Surrogate-model predictions

| formula | theory | ideal work of separation [J m-2] |
|---|---|---|
| Ti5Se4(100) grown on SrAg5(11-21) | surrogate r2SCAN+rVV10 | 1 |
| Y2BiO2(101) grown on IrGe(011) | surrogate r2SCAN+rVV10 | 1.5 |
| Cr(100) grown on PtTe(0001) | surrogate r2SCAN+rVV10 | 1.8 |
| NaI(100) grown on AgSbF6(100) | surrogate r2SCAN+rVV10 | 0.6 |
| Pt3Ge(112) grown on ThNi2(10-11) | surrogate r2SCAN+rVV10 | 3.9 |
| P-3m1 PdTe2(0001) on Im-3m W(111) | surrogate r2SCAN+rVV10 | 2.6 |
| Zn(10-10) grown on V3Ge(100) | surrogate r2SCAN+rVV10 | 2.9 |
| P4/mmm NbRu(101) on I4/mmm TiGa3(001) | surrogate r2SCAN+rVV10 | 3.8 |